Estimates for ideal, clean interfaces

Compound, Functional, Remark, Interface separation energy [J m⁻²]
cubic TbHg(100) grown on cubic calcium selenide (100), ML-estimated r²SCAN+rVV10, this method failed a lab check: work of separation, 0.91
P63/mmc Os(10-11) on C2/m Sr2Ru3O10(100), ML-estimated r²SCAN+rVV10, -, 2.32
L12 CuAu3(111) grown on orthorhombic RbO(011), ML-estimated r²SCAN+rVV10, this method failed a lab check: work of separation, 0.6
Fm-3m RbI(110) on C2/m As2Te3(001), ML-estimated r²SCAN+rVV10, -, 0.24
palmierite-type Ba3P2O8(0001) grown on trigonal magnesium chloride (0001), ML-estimated r²SCAN+rVV10, -, 0.23
Im-3m V(110) on P63/mcm Y5Ge3(0001), ML-estimated r²SCAN+rVV10, -, 2.95
Cmce CoGe2(110) on P63/mmc Ti3Al(10-10), ML-estimated r²SCAN+rVV10, -, 4.04
orthorhombic distrontium silicide (001) grown on trigonal lanthanum oxysulfide (01-11), ML-estimated r²SCAN+rVV10, -, 0.66
cubic copper(I) iodide (100) grown on cubic cadmium selenide (100), ML-estimated r²SCAN+rVV10, -, 0.72
cubic yttrium dihydride (111) grown on trigonal BaMg2Sb2(0001), ML-estimated r²SCAN+rVV10, this method failed a lab check: work of separation, 0.9
orthorhombic platinum silicide (100) grown on indium monoselenide (0001) [P-6m2], ML-estimated r²SCAN+rVV10, this method failed a lab check: work of separation, 0.4
Fm-3m LiI(111) on R-3 NiTiO3(0001), ML-estimated r²SCAN+rVV10, -, 1.14